These calculated values have been blurred a little, so none is exact

Task: estimate the approximate HSE06 result for a vacancy of Si next to interstitial H in zircon (ZrSiO4) (remark: the host may rearrange around v_Si–H_i(0)).
Answer: location of ε(0/-3) above the valence band edge 2.65 eV

Task: estimate the approximate HSE06 result for the nearest-neighbour configuration of one Ga atom in place of a host Si atom and Au on the Si sublattice in silicon.
Answer: thermodynamic charge transition level (+1/0) from the valence band 0.12 eV

Q: What does approximate HSE06 give for Ga on Zr's site next to Ta on Zr's site in monoclinic ZrO2?
A: The ε(+1/0) − E_V is 0.06 eV.

Task: estimate the approximate HSE06 result for boron on the silicon site next to phosphorus on the silicon site in β-Si3N4 (remark: some electrons of B_Si–P_Si(-4) may be the host's own; B_Si–P_Si(-4) may not be converged).
Answer: ε(-2/-4) referenced to the valence band edge 5.5 eV

Q: What does approximate HSE06 give for O at a site normally held by C adjacent to one N atom in place of a host C atom in 4H-SiC?
A: The transition level above valence band (+2/+1) is 1.77 eV.

Q: What does approximate HSE06 give for P replacing an In atom in zinc-blende InP?
A: The transition level for +1/0 relative to the VBM is 1.45 eV.

Q: What does approximate HSE06 give for the nearest-neighbour configuration of a single C atom replacing Al and one C atom in place of a host O atom in α-Al2O3 (remark: the host may rearrange around C_Al–C_O(+4); a level of C_Al–C_O may be missing)?
A: The position of the +4/+3 level above the VBM is 2.03 eV.

Task: estimate the approximate HSE06 result for Mg on Si's site next to interstitial F in alpha-quartz SiO2 (remark: Mg_Si–F_i(-1) can rearrange into a lower defect; Mg_Si–F_i can rearrange into a lower defect).
Answer: thermodynamic charge transition level (-1/-2) from the valence band 3.79 eV

Task: estimate the approximate HSE06 result for O on C's site in cubic diamond (C).
Answer: ε(-1/-2) referenced to the valence band edge 5.2 eV

Task: estimate the approximate HSE06 result for a nearest-neighbor pair of indium in place of one gallium atom and carbon substituting for oxygen in β-Ga2O3 (remark: C_O–In_Ga(+4) may not be converged).
Answer: transition level above valence band (+4/+3) 1.93 eV

Task: estimate the approximate HSE06 result for a vacancy on the Ga sublattice directly beside a single H interstitial in zinc-blende GaAs (remark: v_Ga–H_i can rearrange into a lower defect).
Answer: transition level for -1/-2 relative to the VBM 0.37 eV

Q: What does approximate HSE06 give for Ca on the Hf site next to a Sr atom occupying a Hf site in monoclinic HfO2 (remark: the host may rearrange around Ca_Hf–Sr_Hf(0); the host may rearrange around Ca_Hf–Sr_Hf(-1))?
A: The thermodynamic 0/-1 level above the valence band is 0.99 eV.

Q: What does approximate HSE06 give for the N vacancy paired with the O-on-N substitution at nearest-neighbour distance in wurtzite GaN?
A: The transition level above valence band (+1/0) is 2.63 eV.

Task: estimate the approximate HSE06 result for calcium replacing an aluminum atom paired with sulfur in place of one nitrogen atom in w-AlN.
Answer: +1/0 thermodynamic level (from VBM) 0.68 eV

Q: What does approximate HSE06 give for a vacant tin site next to interstitial hydrogen in rutile SnO2 (P42/mnm) (remark: v_Sn–H_i(+1) can rearrange into a lower defect; the host may rearrange around v_Sn–H_i(+1); the host may rearrange around v_Sn–H_i(0); v_Sn–H_i can rearrange into a lower defect)?
A: The +1/0 charge-state transition energy above the VBM is 0.98 eV.

Task: estimate the approximate HSE06 result for the N-on-B substitution next to a single N atom replacing B in bulk hexagonal BN.
Answer: position of the +1/0 level above the VBM 1.78 eV

Q: What does approximate HSE06 give for Al on Ge's site next to N on O's site in tetragonal GeO2 (remark: Al_Ge–N_O(+3) has rearranged away from the named sites)?
A: The ε(+3/-1) referenced to the valence band edge is 0.84 eV.

Task: estimate the approximate HSE06 result for Mg at a site normally held by Hf paired with the O monovacancy at nearest-neighbour distance in Hf0.5Zr0.5O2 in hafnia's polar orthorhombic form, with Hf and Zr in alternate (001) planes.
Answer: -1/-2 thermodynamic level (from VBM) 4.35 eV

Task: estimate the approximate HSE06 result for a missing La atom beside F replacing an O atom in rhombohedral LaAlO3.
Answer: ε(0/-1) referenced to the valence band edge 0.82 eV

Q: What does approximate HSE06 give for the V_Hf-V_O complex in hafnon (HfSiO4)?
A: The transition level above valence band (-2/-3) is 4.6 eV.

Q: What does approximate HSE06 give for the O monovacancy and the Zr_Sc substitutional defect side by side in bixbyite Sc2O3?
A: The +3/+2 charge-state transition energy above the VBM is 2.72 eV.

Task: estimate the approximate HSE06 result for the Si_B-V_B pair in cubic BAs (F-43m).
Answer: transition level above valence band (-1/-2) 1.4 eV

Task: estimate the approximate HSE06 result for N on the O sublattice adjacent to one N atom in place of a host O atom in Si2N2O (Cmc21).
Answer: ε(+1/0) referenced to the valence band edge 2.17 eV

Task: estimate the approximate HSE06 result for an Al_Ti substitution in rutile TiO2 (P42/mnm) (remark: sensitive to the host's soft mode).
Answer: ε(0/-1) − E_V 0.4 eV

Task: estimate the approximate HSE06 result for Si on the In site beside an Al_In substitution in bixbyite In2O3 (Ia-3) (remark: the host may rearrange around Al_In–Si_In(+3)).
Answer: (+3/+2) level measured from the valence band maximum -0.15 eV

Q: What does approximate HSE06 give for nitrogen on the oxygen site in cubic Y2O3 (Ia-3)?
A: The thermodynamic charge transition level (+2/0) from the valence band is 1.65 eV.

Task: estimate the approximate HSE06 result for an empty O lattice site directly beside F at a site normally held by O in wurtzite ZnO.
Answer: ε(+3/+1) − E_V 1.34 eV

Task: estimate the approximate HSE06 result for Re on W's site in bulk 2H-WSe2 (remark: the donor level of Re_W is probably too deep).
Answer: ε(+1/0) above the valence band maximum 0.56 eV